# Surrogate-model predictions for known or invented materials (not calculations)

Re (0001) coating on polar orthorhombic hafnia-type HfO2 (100)
functional: ML-r2SCAN+rVV10 with HSE06 band edges
barrier height ΦBn: 2.1 eV